Y3Zn4Ge4 in Immm, No. 71; ML-r²SCAN (remark: without LO-TO splitting); maximum zone-center phonon frequency (no LO-TO splitting): 247 1/cm
P63/mmc Hf (10-10)/P-4m2 AlGaAs2 (001) [zincblende (100)]; ML-r2SCAN+rVV10 with HSE06 band edges (remark: this method failed a lab check); n-type Schottky barrier height: 0.92 eV